Approximate values from a learned model for known or invented materials.

We ran ML-HSE on Sc2RhIr11Sn2B2 (P4mm, #99) and found that its predicted energy gap is 0.00 eV.
When amorphous Ta32Hf25Bi24Y19 oxide is calculated with ML-r²SCAN+rVV10 (remark: a learned potential made the glass), the modulus of elasticity in tension is 94 GPa.